{"formula": "CaGe on GaN (10-10)", "xc": "ML-r²SCAN with HSE06 band edges", "remark": "this method failed a lab check", "electron barrier [eV]": 0.9}